# A fitted model's guesses for materials that may not exist (not first-principles results)

ML-r²SCAN+rVV10 predicts that CsPd<sub>2</sub>F<sub>12</sub>(01-1) surface (P-1, no. 2) has a tensile surface stress τ averaged over in-plane directions of 0.2 N/m. ML-DFT (r2SCAN) predicts that Zr<sub>3</sub>P(001) surface (I-42m, no. 121) has a tensile surface stress τ averaged over in-plane directions of 1.7 N/m. ML-DFT (r2SCAN) gives Dy<sub>4</sub>Zn<sub>2</sub>CdO<sub>9</sub>(311) surface (C2/m, no. 12) a tensile surface stress τ averaged over in-plane directions of 0.6 N/m. ML-r²SCAN+rVV10 predicts that ordered HgTe<sub>0.5</sub>Se<sub>0.5</sub>(110) surface (I-42d, no. 122) has a tensile surface stress τ averaged over in-plane directions of 0.3 N/m. ML-DFT (r2SCAN) predicts that BaAs<sub>2</sub>O<sub>6</sub>(101) surface (Pmma, no. 51) has a tensile surface stress τ averaged over in-plane directions of 0.2 N/m. ML-DFT (r2SCAN) predicts that As<sub>2</sub>Zn(SO<sub>4</sub>)<sub>2</sub>(TeO<sub>3</sub>)<sub>2</sub>(20-1) surface (P-1, no. 2) has a tensile surface stress τ averaged over in-plane directions of 0.2 N/m. ML-r²SCAN+rVV10 gives ordered CaSe<sub>0.25</sub>S<sub>0.75</sub>(010) surface (Pmn2<sub>1</sub>, no. 31) a tensile surface stress τ averaged over in-plane directions of 0.2 N/m. ML-DFT (r2SCAN) predicts that CaGa<sub>4</sub>O<sub>7</sub>(110) surface (Pmn2<sub>1</sub>, no. 31) has a tensile surface stress τ averaged over in-plane directions of -0.3 N/m. ML-r²SCAN+U predicts that the (101) surface of ZnMn2O4 (I41/a) has a tensile surface stress τ averaged over in-plane directions of -1.1 N/m. ML-DFT (r2SCAN) gives the (10-12) surface of ErCuNb (P63/mmc) a tensile surface stress τ averaged over in-plane directions of 1.5 N/m. ML-DFT (r2SCAN) gives the (010) surface of Ba2RuIrGe2 (Ibam) a tensile surface stress τ averaged over in-plane directions of 0.3 N/m. ML-DFT (r2SCAN) gives the (111) surface of ScPdZn4 (F-43m) a tensile surface stress τ averaged over in-plane directions of 1.5 N/m.